According to ML-r2SCAN on a learned potential's paths, interstitial zirconium (Zr_i) diffusion in Hf4O15Pb5Zr (R3c) (ion charge: 2, path: the easiest) has a barrier height for migration of 1.6 eV. According to ML-r2SCAN on a learned potential's paths, oxygen vacancy diffusion in AuO6Ru2Y (P-3) (path: the easiest) has a barrier height for migration of 1.2 eV. At the ML-r2SCAN on a learned potential's paths level, interstitial indium (In_i) diffusion in Ca6In2IrPd2PtZn (R-3m) (path: the easiest) shows a barrier height for migration of 0.4 eV. According to ML-r2SCAN+rVV10 on a learned potential's paths, germanium vacancy diffusion in GeS4Sb2 (R-3m) (ion charge: 2, path: the easiest) has a barrier height for migration of 1.1 eV. At the ML-r2SCAN on a learned potential's paths level, interstitial gold (Au_i) diffusion in Au (P63/mmc) (path: the easiest) shows a barrier height for migration of 0.2 eV. According to ML-HSE06 on a learned potential's paths, Li migration by the vacancy mechanism in Li8TaSb7O24 (R3) (charge: 1, path: the easiest) has a barrier height for migration of 1.4 eV. According to ML-r2SCAN on a learned potential's paths, Ca migration by the interstitial mechanism in CaLaCu3Si (Cmmm) (path: the easiest) has a barrier height for migration of 0.3 eV. According to ML-r2SCAN on a learned potential's paths, germanium vacancy diffusion in GeY2Zn (P21/m) (path: the easiest) has a barrier height for migration of 1.6 eV. According to ML-r2SCAN on a learned potential's paths, Ca migration by the vacancy mechanism in CaMoS4 (I41/a) (charge: 2, path: the easiest) has a barrier height for migration of 1.3 eV. At the ML-r2SCAN on a learned potential's paths level, oxygen vacancy diffusion in La2O7Sn2 (C2/m) (ion charge: -2, path: the easiest) shows a barrier height for migration of 0.6 eV. According to ML-r2SCAN on a learned potential's paths, iron vacancy diffusion in Fe3Ni (Fm-3m) (path: the easiest) has a barrier height for migration of 0.7 eV. At the ML-HSE06 on a learned potential's paths level, Ni migration by the interstitial mechanism in NiPd3S4 (P42/m) (charge: 2, path: the easiest) shows a barrier height for migration of 0.8 eV. At the ML-HSE06 on a learned potential's paths level, aluminum vacancy diffusion in AlCoNb6O24Sc4 (P-1) (ion charge: 2, path: the easiest) shows a barrier height for migration of 2.3 eV. At the ML-r2SCAN on a learned potential's paths level, manganese vacancy diffusion in HgMn3O4 (I-42m) (ion charge: 2, path: the easiest) shows a barrier height for migration of 0.8 eV. At the ML-r2SCAN+rVV10 on a learned potential's paths level, P migration by the vacancy mechanism in AgPS4 (P-1) (charge: 2, path: the easiest) shows a barrier height for migration of 0.9 eV. At the ML-r2SCAN+rVV10 on a learned potential's paths level, germanium vacancy diffusion in GeO6Si2 (P3212) (ion charge: 2, path: the easiest) shows a barrier height for migration of 1.6 eV. At the ML-HSE06 on a learned potential's paths level, beryllium vacancy diffusion in BeMg3S4 (I-42m) (ion charge: 2, path: the easiest) shows a barrier height for migration of 1.3 eV. At the ML-HSE06 on a learned potential's paths level, interstitial tellurium (Te_i) diffusion in CdMg2Te3 (Cmc21) (path: the easiest) shows a barrier height for migration of 0.3 eV. According to ML-HSE06 on a learned potential's paths, oxygen vacancy diffusion in LuO6RhSr3 (R-3c) (ion charge: -2, path: the easiest) has a barrier height for migration of 1.0 eV. At the ML-r2SCAN on a learned potential's paths level, oxygen vacancy diffusion in CrO15P5 (Pc) (ion charge: -2, path: the easiest) shows a barrier height for migration of 0.9 eV. According to ML-r2SCAN on a learned potential's paths, interstitial niobium (Nb_i) diffusion in Nb3Ni (Fm-3m) (path: the easiest) has a barrier height for migration of 0.2 eV. According to ML-HSE06 on a learned potential's paths, oxygen vacancy diffusion in double perovskite Ba2O6WZn (ion charge: -2, path: the easiest) has a barrier height for migration of 1.0 eV. At the ML-r2SCAN+rVV10 on a learned potential's paths level, interstitial boron (B_i) diffusion in AlB7P8 (F-43m) (ion charge: 3, path: the easiest) shows a barrier height for migration of 0.9 eV. According to ML-r2SCAN on a learned potential's paths, interstitial silicon (Si_i) diffusion in O3SeSi2 (Ima2) (ion charge: 2, path: the easiest) has a barrier height for migration of 1.4 eV.